Estimated by a model fitted to DFT

orthorhombic NiB(010) deposited on tetragonal TiAl(001) was studied in surrogate r²SCAN+rVV10, where its interface separation energy equals 4.53 J m-2.
P4/mmm Ba2Nb5O9(001) on Fm-3m BaO(100) was studied in surrogate r²SCAN+rVV10 (remark: this method failed a lab check: work of separation), where its interface separation energy equals 1.58 J m-2.
Within surrogate r²SCAN+rVV10, rhombohedral PdCoO2(0001) deposited on tetragonal SrS2(112) (remark: this method failed a lab check: work of separation) is found to have an interface separation energy of 2.34 J m-2.
Within surrogate r²SCAN+rVV10, R-3m YOF(01-12) on P213 RuSi(100) is found to have an interface separation energy of 1.19 J m-2.
Within surrogate r²SCAN+rVV10, the Zr(0001)–MoSi-terminated A15-structured Mo3Si(001) interface (remark: this method has passed no lab check, and failed one on pairs that react) is found to have a work of interfacial separation per unit area of 4.01 J m-2.
tetragonal ZrGeO4(001) deposited on trigonal Nd2O2S(0001) was studied in surrogate r²SCAN+rVV10, where its interface separation energy equals 1.47 J m-2.
Within surrogate r²SCAN+rVV10, Fm-3m NaBr(100) on Fm-3m SrF2(111) is found to have an interface separation energy of 0.25 J m-2.
P4/nmm Ta2Se(001) on I4/mmm Ca4As2O(001) was studied in surrogate r²SCAN+rVV10 (remark: this method failed a lab check: work of separation), where its interface separation energy equals 0.52 J m-2.
Within surrogate r²SCAN+rVV10, orthorhombic Cu2SnTe3(121) deposited on cubic Cr3Si(110) is found to have an interface separation energy of 3.48 J m-2.
cubic Fe(111) deposited on hexagonal CaAgAs(0001) was studied in surrogate r²SCAN+rVV10 (remark: this method failed a lab check: work of separation), where its interface separation energy equals 1.49 J m-2.
Within surrogate r²SCAN+rVV10, tetragonal In(001) deposited on tetragonal HfH2(112) is found to have an interface separation energy of 1.68 J m-2.
I4/mmm In(101) on P6/mmm LaCu2(0001) was studied in surrogate r²SCAN+rVV10, where its interface separation energy equals 2.05 J m-2.